# Estimates from a network trained on simulations for known or invented materials

Crystal, Method, Remark, Modulus of elasticity in tension [GPa]
amorphous Nb50Sr50 oxide, ML-r2SCAN+rVV10, a learned potential made the glass, 59
a-Zn0.87Zr0.13O1.13, ML-r2SCAN+rVV10, a learned potential made the glass, 94
a-Ga0.09As0.18Se0.56S0.17, ML-r2SCAN+rVV10, a learned potential made the glass, 16.4
a-Si0.73Nb0.22B0.05O2.085, ML-r2SCAN+rVV10, a learned potential made the glass, 57
amorphous Zn60Ti23W17 oxide, ML-r2SCAN+rVV10, a learned potential made the glass, 80
a-As0.16P0.07Te0.51S0.26, ML-r2SCAN+rVV10, a learned potential made the glass, 17.9
a-Hf0.57Ti0.33Y0.1O1.95, ML-r2SCAN+rVV10, a learned potential made the glass, 138
a-Hf0.86W0.14O2.14, ML-r2SCAN+rVV10, a learned potential made the glass, 121
amorphous Ge53Sc26Ta21 oxide, ML-r2SCAN+rVV10, a learned potential made the glass, 81
a-Mg0.19Te0.51Se0.19S0.11, ML-r2SCAN+rVV10, a learned potential made the glass, 24.5
amorphous Mo60Ta31Si9, ML-r²SCAN, a learned potential made the glass; the modulus is about 15% above a fully relaxed glass's, 173
amorphous Al48Sn41Ge11 oxide, ML-r2SCAN+rVV10, a learned potential made the glass, 141
"amorphous hafnium lanthanum oxynitride (La/(Hf+La) = 0.19, N/(N+O) = 0.13)", ML-r2SCAN+rVV10, a learned potential made the glass, 133
amorphous Hf81Si12Co7 oxide, ML-r2SCAN+rVV10, a learned potential made the glass, 136
amorphous In42Si36Hf22 oxide, ML-r2SCAN+rVV10, a learned potential made the glass, 97
a-Zn0.08B0.45N0.47, ML-r²SCAN, a learned potential made the glass; the modulus is about 15% above a fully relaxed glass's, 141
amorphous Zr72Si28 at 2.755 g/cm³, ML-r2SCAN+rVV10, a learned potential made the glass, 133
amorphous As43Si26Te15P16, ML-r2SCAN+rVV10, a learned potential made the glass, 35.4
a-Hf0.55Si0.28Al0.17O1.915, ML-r2SCAN+rVV10, a learned potential made the glass, 119
amorphous Si76Ge16Sr8 oxide, ML-r2SCAN+rVV10, a learned potential made the glass, 62
a-In0.17Ge0.09Te0.13Se0.61, ML-r2SCAN+rVV10, a learned potential made the glass, 21.8
"amorphous aluminum boron zirconium oxynitride (B/(Al+B+Zr) = 0.32, Zr/(Al+B+Zr) = 0.05, N/(N+O) = 0.23)", ML-r2SCAN+rVV10, a learned potential made the glass, 141
amorphous Fe66Co28B6, ML-r²SCAN, a learned potential made the glass; the modulus is about 15% above a fully relaxed glass's, 156
amorphous Ta70S30 oxide, ML-r2SCAN+rVV10, a learned potential made the glass, 73
a-Ga0.57Ta0.38Sn0.05O1.905, ML-r2SCAN+rVV10, a learned potential made the glass, 96
"amorphous tantalum aluminum oxynitride (Al/(Ta+Al) = 0.21, N/(N+O) = 0.82)", ML-r2SCAN+rVV10, a learned potential made the glass, 164
a-Ca0.51B0.49O1.245, ML-r2SCAN+rVV10, a learned potential made the glass, 66
amorphous C67B28H5 at 2.500 g/cm³, ML-r2SCAN+rVV10, a learned potential made the glass, 342
a-Al0.52Hf0.42Si0.06O1.74, ML-r2SCAN+rVV10, a learned potential made the glass, 149
a-Ga0.06Si0.22Te0.72, ML-r2SCAN+rVV10, a learned potential made the glass, 18.0
amorphous In41Si39Sn20 oxide, ML-r2SCAN+rVV10, a learned potential made the glass, 92
a-B0.32K0.3Al0.19Si0.19O1.295, ML-r2SCAN+rVV10, a learned potential made the glass, 34.3